Formula	Space group	System	Method	Remark	Result
Ba8Ca4ZrC2N12	P-1, no. 2	-	ML-r2SCAN	without LO-TO splitting	maximum zone-center phonon frequency (no LO-TO splitting) 1988 cm^-1
CuBeGaSe3	Cm, no. 8	substitutional Cr on the Cu site	ML-r²SCAN with HSE06 band edges	further charges may be stable	(+/0) level relative to the valence band maximum 0.66 eV